Ni3Sc in contact with a-ZrO2 | ML-r2SCAN (remark: a learned potential made the glass; this method failed a lab check) | Φm,eff 3.9 eV